Learned estimates of DFT results for known or invented materials.

At the ML-r2SCAN and r2SCAN+rVV10 level, Rb₈SnSb₄ [P1̄, triclinic] shows a static dielectric constant of 10.2.

According to ML-r2SCAN and HSE06, KMnN [P4/nmm, tetragonal] has a static dielectric constant of 10.5.

According to ML-DFT-r2SCAN, Mg₄MnSe₅ [C2/m, monoclinic] has a static dielectric constant of 19.0.

According to ML-r2SCAN and r2SCAN+rVV10, Bi2Mg10Te7 [Imm2] has a static dielectric constant of 8.9.

According to ML-r2SCAN and r2SCAN+rVV10, Ge2Se3 [P21/c] has a static dielectric constant of 10.6.

At the ML-r2SCAN and r2SCAN+rVV10 level, LaAgTeSe [R3̄m, rhombohedral] shows a static dielectric constant of 15.1.

According to ML-DFT-r2SCAN, K₃LiP₂O₇ [C222₁, orthorhombic] has a static dielectric constant of 6.9.

According to ML-r2SCAN+rVV10 and HSE06, C14H8CoBr4N4O4 [P-1] has a static dielectric constant of 4.42.